Surrogate-model predictions

With ML-r2SCAN+rVV10, we obtain for Fm-3m Fe3Si(110) on P4mm PbTiO3(100) (remark: this method failed a lab check: work of separation) a work of separation of 1.63 J/m².
With ML-r2SCAN+rVV10, we obtain for P4/mmm MnIr(112) on P-31c Ti3O(10-11) a work of separation of 4.5 J/m².
With ML-r2SCAN+rVV10, we obtain for a monoclinic GdNbO4 (010)/orthorhombic Sr3P4 (010) junction a work of separation of 0.88 J/m².
With ML-r2SCAN+rVV10, we obtain for a cubic TiIr3 (100)/orthorhombic ZrPtGe (001) junction a work of separation of 4.73 J/m².
With ML-r2SCAN+rVV10, we obtain for an orthorhombic Cu2MgSiS4 (010)/trigonal HfS2 (0001) junction a work of separation of 0.31 J/m².
With ML-r2SCAN+rVV10, we obtain for a cubic Ta3Al2C (100)/cubic Ti3AlC (111) junction a work of separation of 4.3 J/m².
Calculations on a cubic LaPt2 (110)/TiSi2 (021) (Cmcm) junction with ML-r2SCAN+rVV10 yield a work of separation of 3.19 J/m².
Calculations on a tetragonal In (101)/cubic AlSb (110) junction with ML-r2SCAN+rVV10 (remark: this method failed a lab check: work of separation) yield a work of separation of 0.74 J/m².
With ML-r2SCAN+rVV10, we obtain for a cubic MgAl2O4 (110)/monoclinic LaTaO4 (100) junction a work of separation of 1.51 J/m².
Calculations on an orthorhombic BaMgF4 (010)/orthorhombic FeSe2 (101) junction with ML-r2SCAN+rVV10 yield a work of separation of 0.3 J/m².
Calculations on P21/m TaS3(10-1) on P-3m1 MgBr2(0001) with ML-r2SCAN+rVV10 (remark: this method failed a lab check: work of separation) yield a work of separation of 0.16 J/m².
Calculations on a cubic SrMg (111)/cubic Al (100) junction with ML-r2SCAN+rVV10 yield a work of separation of 1.67 J/m².
With ML-r2SCAN+rVV10, we obtain for an orthorhombic CrB (010)/rhombohedral NaRhO2 (10-14) junction (remark: this method failed a lab check: work of separation) a work of separation of 2.9 J/m².
Calculations on a cubic TiTc (111)/tetragonal Bi2O2Se (101) junction with ML-r2SCAN+rVV10 (remark: this method failed a lab check: work of separation) yield a work of separation of 2.87 J/m².
With ML-r2SCAN+rVV10, we obtain for the Sr (001)/Ga-terminated 211 MAX-type Ti2GaC (0001) interface (remark: this method has passed no lab check, and failed one on pairs that react) a work of separation of 1.62 J/m².
With ML-r2SCAN+rVV10, we obtain for a cubic LaCd (110)/cubic LaMg (100) junction a work of separation of 1.5 J/m².
With ML-r2SCAN+rVV10, we obtain for an orthorhombic AuSn4 (110)/tetragonal In (001) junction a work of separation of 0.95 J/m².
Calculations on a hexagonal Co (10-11)/cubic Nb3Sn (111) junction with ML-r2SCAN+rVV10 yield a work of separation of 3.84 J/m².
With ML-r2SCAN+rVV10, we obtain for a rhombohedral PtCoO2 (11-20)/rhombohedral ZnTiO3 (0001) junction (remark: this method failed a lab check: work of separation) a work of separation of 1.33 J/m².
With ML-r2SCAN+rVV10, we obtain for a trigonal Ti3O (0001)/monoclinic TaAs2 (10-1) junction a work of separation of 3.3 J/m².
Calculations on an orthorhombic V6Si5 (011)/rhombohedral Sb (0001) junction with ML-r2SCAN+rVV10 yield a work of separation of 1.5 J/m².
Calculations on a hexagonal Ti (0001)/orthorhombic Pd3S (111) junction with ML-r2SCAN+rVV10 yield a work of separation of 4.63 J/m².
With ML-r2SCAN+rVV10, we obtain for an orthorhombic ScGe2 (021)/cubic Au (110) junction a work of separation of 2.35 J/m².
With ML-r2SCAN+rVV10, we obtain for a hexagonal Nb2AlC (0001)/hexagonal Zn (0001) junction a work of separation of 3.45 J/m².
With ML-r2SCAN+rVV10, we obtain for a cubic HfC (100)/hexagonal MoP (10-11) junction a work of separation of 2.7 J/m².
Calculations on Pm-3m ScAl3(110) on P-4m2 AlGaAs2(100) [zincblende (110)] with ML-r2SCAN+rVV10 (remark: this method failed a lab check: work of separation) yield a work of separation of 1.86 J/m².
Calculations on I41/amd Sn(100) on P42/mnm TaO2(101) with ML-r2SCAN+rVV10 yield a work of separation of 1.07 J/m².
With ML-r2SCAN+rVV10, we obtain for Fm-3m CaF2(111) on Cmc21 Rb2S3(110) a work of separation of 0.29 J/m².
Calculations on a cubic YPd3 (110)/cubic KMgF3 (100) junction with ML-r2SCAN+rVV10 (remark: this method failed a lab check: work of separation) yield a work of separation of 1 J/m².
Calculations on an orthorhombic Bi2S3 (100)/cubic YPtSb (110) junction with ML-r2SCAN+rVV10 yield a work of separation of 0.98 J/m².
Calculations on Fm-3m AcH2(111) on P63/mmc Lu(10-11) with ML-r2SCAN+rVV10 yield a work of separation of 1.71 J/m².
Calculations on Pm-3m YZn(111) on R-3m Ba3V2O8(0001) with ML-r2SCAN+rVV10 (remark: this method failed a lab check: work of separation) yield a work of separation of 0.89 J/m².